Properties predicted by machine learning for known or invented materials (not simulated directly):

- SrSnO$_{3}$/BaZr$_{x}$Ti$_{1-x}$O$_{3}$ (x = 0.75) heterostructure, strained to Ba$_{0.5}$Pb$_{0.5}$ZrO$_{3}$ (001): an ML model of a dielectric-dependent hybrid+SOC (remark: this method failed a lab check) barrier height for electrons going from the first layer to the second layer 0.7 eV
- β-Al$_{0.5}$In$_{0.25}$Ga$_{1.25}$O$_{3}$/β-Al$_{1.5}$In$_{0.25}$Ga$_{0.25}$O$_{3}$ heterostructure, strained to β-Ga$_{2}$O$_{3}$ (010): an ML model of a dielectric-dependent hybrid+SOC (remark: this method failed a lab check) barrier height for electrons going from the first layer to the second layer 0.7 eV
- PbSnO3/Sr0.5Ca0.5HfO3 on Ba0.5Sr0.5TiO3(001): an ML model of a dielectric-dependent hybrid+SOC (remark: this method failed a lab check) barrier height for electrons going from the first layer to the second layer 2.5 eV
- NaNbO$_{3}$/AgTaO$_{3}$ heterostructure, strained to SrTiO$_{3}$ (001): an ML model of a dielectric-dependent hybrid+SOC (remark: this method failed a lab check) barrier height for electrons going from the first layer to the second layer 0.5 eV
- K$_{x}$Ag$_{1-x}$NbO$_{3}$ (x = 0.5)/PbTiO$_{3}$ heterostructure, strained to KTaO$_{3}$ (001): an ML model of a dielectric-dependent hybrid+SOC (remark: this method failed a lab check) barrier height for electrons going from the first layer to the second layer 0.4 eV
- LaSc$_{x}$Y$_{1-x}$O$_{3}$ (x = 0.75)/KTa$_{x}$Sb$_{1-x}$O$_{3}$ (x = 0.5) heterostructure, strained to Ba$_{0.5}$Pb$_{0.5}$SnO$_{3}$ (001): an ML model of a dielectric-dependent hybrid+SOC (remark: this method failed a lab check) barrier height for electrons going from the first layer to the second layer -2.0 eV
- PbZrO$_{3}$/Ba$_{0.5}$Sr$_{0.5}$Zr$_{0.75}$Sn$_{0.25}$O$_{3}$ heterostructure, strained to SrSnO$_{3}$ (001): an ML model of a dielectric-dependent hybrid+SOC (remark: this method failed a lab check) barrier height for electrons going from the first layer to the second layer 1.3 eV
- β-Al$_{1.25}$In$_{0.5}$Ga$_{0.25}$O$_{3}$/β-Ga$_{2}$O$_{3}$ heterostructure, strained to β-Al$_{0.5}$In$_{0.5}$GaO$_{3}$ (010): an ML model of a dielectric-dependent hybrid+SOC (remark: this method failed a lab check) barrier height for electrons going from the first layer to the second layer -0.5 eV
- BaTiO$_{3}$/LaScO$_{3}$ heterostructure, strained to NdScO$_{3}$ (001): an ML model of a dielectric-dependent hybrid+SOC (remark: this method failed a lab check) barrier height for electrons going from the first layer to the second layer 2.7 eV
- CaZrO3/NaTa0.25Sb0.75O3 on AgNbO3(001): an ML model of a dielectric-dependent hybrid+SOC (remark: this method failed a lab check) barrier height for electrons going from the first layer to the second layer -2.4 eV
- LaAlO$_{3}$/LaAlO$_{3}$ heterostructure, strained to SrTiO$_{3}$ (001): an ML model of a dielectric-dependent hybrid+SOC (remark: this method failed a lab check) barrier height for electrons going from the first layer to the second layer 0.0 eV
- AgNbO$_{3}$/K$_{x}$Na$_{1-x}$NbO$_{3}$ (x = 0.5) heterostructure, strained to La$_{0.5}$Bi$_{0.5}$LuO$_{3}$ (001): an ML model of a dielectric-dependent hybrid+SOC (remark: this method failed a lab check) barrier height for electrons going from the first layer to the second layer 0.0 eV
- SrSn$_{x}$Ti$_{1-x}$O$_{3}$ (x = 0.25)/NaTaO$_{3}$ heterostructure, strained to Ba$_{0.5}$Sr$_{0.5}$Zr$_{0.25}$Ge$_{0.75}$O$_{3}$ (001): an ML model of a dielectric-dependent hybrid+SOC (remark: this method failed a lab check) barrier height for electrons going from the first layer to the second layer 0.2 eV
- β-Al$_{0.5}$In$_{0.25}$Ga$_{1.25}$O$_{3}$/β-Al$_{1.5}$In$_{0.25}$Ga$_{0.25}$O$_{3}$ heterostructure, strained to β-Al$_{1.25}$In$_{0.25}$Ga$_{0.5}$O$_{3}$ (010): an ML model of a dielectric-dependent hybrid+SOC (remark: this method failed a lab check) barrier height for electrons going from the first layer to the second layer 0.8 eV
- Ba$_{x}$Sr$_{1-x}$ZrO$_{3}$ (x = 0.5)/Sr$_{x}$Pb$_{1-x}$ZrO$_{3}$ (x = 0.5) heterostructure, strained to Ba$_{0.5}$Sr$_{0.5}$ZrO$_{3}$ (001): an ML model of a dielectric-dependent hybrid+SOC (remark: this method failed a lab check) barrier height for electrons going from the first layer to the second layer 0.0 eV
- β-Al$_{x}$In$_{1-x}$GaO$_{3}$ (x = 0.75)/β-(Al$_{x}$Ga$_{1-x}$)$_{2}$O$_{3}$ (x = 0.625) heterostructure, strained to β-In$_{0.25}$Ga$_{1.75}$O$_{3}$ (001): an ML model of a dielectric-dependent hybrid+SOC (remark: this method failed a lab check) barrier height for electrons going from the first layer to the second layer 0.6 eV
- β-(Al$_{x}$Ga$_{1-x}$)$_{2}$O$_{3}$ (x = 0.75)/β-(Al$_{x}$Ga$_{1-x}$)$_{2}$O$_{3}$ (x = 0.375) heterostructure, strained to β-Al$_{0.75}$In$_{0.25}$GaO$_{3}$ (010): an ML model of a dielectric-dependent hybrid+SOC (remark: this method failed a lab check) barrier height for electrons going from the first layer to the second layer -0.7 eV
- LaInO$_{3}$/NaSbO$_{3}$ heterostructure, strained to PbSnO$_{3}$ (001): an ML model of a dielectric-dependent hybrid+SOC (remark: this method failed a lab check) barrier height for electrons going from the first layer to the second layer -2.9 eV
- β-Al1.25Ga0.75O3/β-In0.25Ga1.75O3 on β-Ga2O3(001): an ML model of a dielectric-dependent hybrid+SOC (remark: this method failed a lab check) barrier height for electrons going from the first layer to the second layer -1.3 eV
- SrZr0.25Sn0.75O3/CaSnO3 on LaInO3(001): an ML model of a dielectric-dependent hybrid+SOC (remark: this method failed a lab check) barrier height for electrons going from the first layer to the second layer -0.9 eV
- β-(Al$_{x}$Ga$_{1-x}$)$_{2}$O$_{3}$ (x = 0.125)/β-Ga$_{2}$O$_{3}$ heterostructure, strained to β-Al$_{1.25}$Ga$_{0.75}$O$_{3}$ ($\bar{2}$01): an ML model of a dielectric-dependent hybrid+SOC (remark: this method failed a lab check) barrier height for electrons going from the first layer to the second layer -0.2 eV
- β-AlGaO$_{3}$/β-(Al$_{x}$Ga$_{1-x}$)$_{2}$O$_{3}$ (x = 0.75) heterostructure, strained to β-Al$_{0.75}$Ga$_{1.25}$O$_{3}$ (001): an ML model of a dielectric-dependent hybrid+SOC (remark: this method failed a lab check) barrier height for electrons going from the first layer to the second layer 0.4 eV
- β-Al$_{x}$In$_{1-x}$GaO$_{3}$ (x = 0.75)/β-AlGaO$_{3}$ heterostructure, strained to β-Cr$_{2}$O$_{3}$ (010): an ML model of a dielectric-dependent hybrid+SOC (remark: this method failed a lab check) barrier height for electrons going from the first layer to the second layer 0.6 eV
- NaTaO$_{3}$/Y$_{x}$Bi$_{1-x}$GaO$_{3}$ (x = 0.5) heterostructure, strained to PrScO$_{3}$ (001): an ML model of a dielectric-dependent hybrid+SOC (remark: this method failed a lab check) barrier height for electrons going from the first layer to the second layer 0.9 eV
- YScO3/Ba0.5Pb0.5SnO3 on LaScO3(001): an ML model of a dielectric-dependent hybrid+SOC (remark: this method failed a lab check) barrier height for electrons going from the first layer to the second layer -3.3 eV
- KTaO$_{3}$/BaHf$_{x}$Ti$_{1-x}$O$_{3}$ (x = 0.25) heterostructure, strained to LaAl$_{0.25}$Sc$_{0.75}$O$_{3}$ (001): an ML model of a dielectric-dependent hybrid+SOC (remark: this method failed a lab check) barrier height for electrons going from the first layer to the second layer -0.2 eV
- LaAlO$_{3}$/NaTaO$_{3}$ heterostructure, strained to SrZr$_{0.5}$Ti$_{0.5}$O$_{3}$ (001): an ML model of a dielectric-dependent hybrid+SOC (remark: this method failed a lab check) barrier height for electrons going from the first layer to the second layer -1.2 eV
- β-(In$_{x}$Ga$_{1-x}$)$_{2}$O$_{3}$ (x = 0.125)/β-AlGaO$_{3}$ heterostructure, strained to β-In$_{0.25}$Ga$_{1.75}$O$_{3}$ (010): an ML model of a dielectric-dependent hybrid+SOC (remark: this method failed a lab check) barrier height for electrons going from the first layer to the second layer 1.2 eV
- La$_{x}$Y$_{1-x}$ScO$_{3}$ (x = 0.5)/BaZr$_{x}$Ti$_{1-x}$O$_{3}$ (x = 0.5) heterostructure, strained to LaScO$_{3}$ (001): an ML model of a dielectric-dependent hybrid+SOC (remark: this method failed a lab check) barrier height for electrons going from the first layer to the second layer -2.2 eV
- β-In0.25Ga1.75O3/β-Al0.25In0.5Ga1.25O3 on β-In0.5Ga1.5O3(001): an ML model of a dielectric-dependent hybrid+SOC (remark: this method failed a lab check) barrier height for electrons going from the first layer to the second layer 0.0 eV
- β-(In$_{x}$Ga$_{1-x}$)$_{2}$O$_{3}$ (x = 0.25)/β-(Al$_{x}$Ga$_{1-x}$)$_{2}$O$_{3}$ (x = 0.625) heterostructure, strained to β-Ga$_{2}$O$_{3}$ (010): an ML model of a dielectric-dependent hybrid+SOC (remark: this method failed a lab check) barrier height for electrons going from the first layer to the second layer 1.8 eV
- BaHf$_{x}$Ti$_{1-x}$O$_{3}$ (x = 0.25)/Na$_{0.5}$Ag$_{0.5}$Nb$_{0.25}$Sb$_{0.75}$O$_{3}$ heterostructure, strained to SrTiO$_{3}$ (001): an ML model of a dielectric-dependent hybrid+SOC (remark: this method failed a lab check) barrier height for electrons going from the first layer to the second layer -0.4 eV